Surrogate-model predictions

{"compound": "bixbyite In2O3", "space_group": "Ia-3", "system": "O vacancy beside Na in place of one In atom", "method": "surrogate HSE06", "fixed-charge binding energy (q = 0) [eV]": 2.06}